Source of all values: a machine-learned model estimating the named method's output, not calculations or measurements. Some random noise has been added.

The ML-predicted r²SCAN number for the bulk-to-interface segregation energy of an extra carbon atom between lattice sites at the Ti$_2$AlN/Si(110) interface (remark: an idealized interface) is -4.0 eV.
Within ML-predicted r²SCAN, the minimum segregation energy (interface minus semiconductor interior, at the most favourable site) for a single ruthenium interstitial where CoSi meets Si(111) (remark: an idealized interface) comes to -2.4 eV.
Checked the ML-predicted r²SCAN relaxed separation work for NiAl(110) on B-terminated ZrB$_2$(0001) with aluminum at a dose of 8.1e14 cm^-2 where the two meet (remark: not checked against measurements) and got about 2.13 J m⁻².
For Ca on Si's site next to Zr on Si's site in diamond cubic Si (Fd-3m), we find the ML-predicted HSE association energy for neutral pair from neutral constituents (isolated defects minus complex) to be 3.0 eV.
The ML-predicted HSE result for the binding energy (isolated defects minus complex) for neutral defects of interstitial Cu next to interstitial Pt in ZnTe (F-43m) is 0.7 eV.
For As-site S paired with In-site Zr (S_As–Zr_In) in CuAu-I ordered InGaAs₂ (compositionally ordered alloy), the ML-predicted HSE E_bind for neutral defects (> 0 is attractive) is about 0.66 eV.
The ML-predicted HSE result for the binding energy of the complex for neutral defects (energy cost of separating the pair) of a Bi-on-Si substitution paired with an interstitial Li atom in zinc-blende SiGe (ordered alloy) is -0.2 eV.
Next is substitutional boron on the Si site at the interface between Sn and SiGe(110) (remark: an idealized interface), where ML-predicted r²SCAN puts the energy of segregation (dopant at the optimal interface site minus dopant in the semiconductor) at about -0.66 eV.
For reference, the ML-predicted HSE E_bind (energy cost of separating the pair) for neutral pair from neutral constituents for a complex of the Te vacancy and Na in an interstitial position in ZnTe (zinc telluride) is 1.3 eV.
[ML-predicted r²SCAN] The interface segregation energy for indium substituting for Si at an interface site in the TiCu$_2$Al/Si(111) stack (remark: an idealized interface) is about -1.5 eV.
System: the Hf_i defect at the Si(111) face beneath a layer of PdCu$_3$ (remark: an idealized interface); functional: ML-predicted r²SCAN; segregation energy: about -2.7 eV.
Result for an interstitial palladium atom neighboring hafnium substituting for zirconium in zircon-type ZrSiO4, ML-predicted HSE level, Eb (isolated defects minus complex) for neutral defects: 0.8 eV.
